Estimates, from a fitted model

# ML-estimated high-frequency permittivity; ML-estimated formation energy [eV/at.]; ML-estimated forbidden gap [electron volts]; ML-estimated Debye temperature θ_D [K]; ML-estimated atomic volume Ω [Å³ per atom]
Cd₂Si 17 0.02 0.51 270 21.9
Pm₁.₇Sc₀.₃O₃ 3.9 -3.8 5.12 420 15.32
F₂₁Ga₃Mo₂ 2.2 -2.6 4.55 320 13.17
Cu0.6Zn0.4Cr2Se4 10 -0.68 0.95 270 20.3
Pb₁.₈₃Mg₀.₃₂Nb₁.₆₈O₆.₃₉ 5.7 -2.3 3.54 310 13.90
Pb₀.₇₉Sn₀.₂₁Te 36 -0.35 0.10 180 32.9
NiAl₂Te₄ 9 -0.50 0.86 190 27.6
ZnPd₂Se₂S 11 -0.51 1.11 240 19.94
BaSb₄Cd₃Mn 15 -0.41 0.06 180 29.3
Li₆Ge₂O₇ 2.8 -2.3 5.87 590 10.22
Ba₆CdSi₂S₁₁ 4.8 -1.9 3.41 240 26.6
Bi₃FeO₆ 6.0 -1.3 2.21 260 15.15
EuTaO₄ 4.4 -3.4 4.40 400 12.57
Ni3TeS6 11 -0.36 0.70 340 17.33
NaCu₂Ag₃As₄S₁₀ 7.8 -0.30 1.75 230 21.0
RhBr₃ 6.1 -0.59 1.50 160 25.5